Estimates for ideal, clean interfaces

film of tetragonal Ta5Si3(211) on tetragonal Nb5Se4(110) by ML-estimated r²SCAN+rVV10 -> work of separation per unit area 2.1 J/m^2
film of cubic NbC(100) on anti-Ruddlesden–Popper Ca4Bi2O(001) by ML-estimated r²SCAN+rVV10 (remark: this method failed a lab check: work of separation) -> work of separation per unit area 0.8 J/m^2
film of tetragonal Th2N2Te(102) on trigonal ThCu2P2(10-11) by ML-estimated r²SCAN+rVV10 -> work of separation per unit area 1 J/m^2
film of Cu3Au-type PaIr3(100) on cubic BaNbO3(110) by ML-estimated r²SCAN+rVV10 -> work of separation per unit area 2.3 J/m^2
Sb(0001)/baddeleyite-structured ZrO2(001) by ML-estimated r²SCAN+rVV10 (remark: this method failed a lab check: a work of adhesion's change between two substrates) -> interface separation energy 0.4 J/m^2
film of hexagonal ZrB2(10-11) on hexagonal MgB2(10-11) by ML-estimated r²SCAN+rVV10 -> work of separation per unit area 5 J/m^2
film of fcc Au(110) on cubic Ir(110) by ML-estimated r²SCAN+rVV10 -> work of separation per unit area 3.3 J/m^2
film of orthorhombic PtGe2(101) on L12 VIr3(110) by ML-estimated r²SCAN+rVV10 -> work of separation per unit area 3.5 J/m^2
P42/n Zr3Si(100) on Pm-3m ErMg(110) by ML-estimated r²SCAN+rVV10 -> work of separation per unit area 2.6 J/m^2
Fm-3m PbSe(110) on F-43m BeS(110) by ML-estimated r²SCAN+rVV10 -> work of separation per unit area 0.3 J/m^2
film of cubic Ar(111) on rhombohedral RbSmS2(0001) by ML-estimated r²SCAN+rVV10 -> work of separation per unit area 0.1 J/m^2
film of TiSi2(111) (Fddd) on cubic ZrN(100) by ML-estimated r²SCAN+rVV10 -> work of separation per unit area 1.7 J/m^2
film of cubic TmAu(111) on trigonal BaMg2P2(0001) by ML-estimated r²SCAN+rVV10 (remark: this method failed a lab check: work of separation) -> work of separation per unit area 1.5 J/m^2
Fm-3m Co(110) on Cmc21 Si2N2O(110) by ML-estimated r²SCAN+rVV10 (remark: this method failed a lab check: work of separation) -> work of separation per unit area 2 J/m^2
film of anti-ThCr2Si2-type Gd2BiO2(103) on CsCl-type NdCd(110) by ML-estimated r²SCAN+rVV10 -> work of separation per unit area 1.5 J/m^2
film of orthorhombic SrNbO3(100) on tetragonal HgCdTe2(100) [zincblende (110)] by ML-estimated r²SCAN+rVV10 (remark: this method failed a lab check: work of separation) -> work of separation per unit area 1.4 J/m^2
Pm-3m TmMg(110) on Pnma BaCu2Se2(001) by ML-estimated r²SCAN+rVV10 (remark: this method failed a lab check: work of separation) -> work of separation per unit area 2.5 J/m^2
film of B2 ErMg(111) on monoclinic MgV2O6(10-1) by ML-estimated r²SCAN+rVV10 (remark: this method failed a lab check: work of separation) -> work of separation per unit area 2.7 J/m^2
film of cubic TiN(100) on AlB2-type ThNi2(10-11) by ML-estimated r²SCAN+rVV10 -> work of separation per unit area 1.9 J/m^2
film of trigonal NiTe2(0001) on CrB-type TaB(010) by ML-estimated r²SCAN+rVV10 -> work of separation per unit area 3 J/m^2
I4/mcm Hf2Si(101) on Pbam Ti9Se2(100) by ML-estimated r²SCAN+rVV10 -> work of separation per unit area 3.7 J/m^2
film of orthorhombic PtSi(101) on α-W(110) by ML-estimated r²SCAN+rVV10 -> work of separation per unit area 4.1 J/m^2
film of ε-Cu15Si4(100) on tetragonal MnAl(001) by ML-estimated r²SCAN+rVV10 -> work of separation per unit area 3.5 J/m^2
film of cubic ThN(111) on rhombohedral RbSmO2(0001) by ML-estimated r²SCAN+rVV10 (remark: this method failed a lab check: work of separation) -> work of separation per unit area 0.5 J/m^2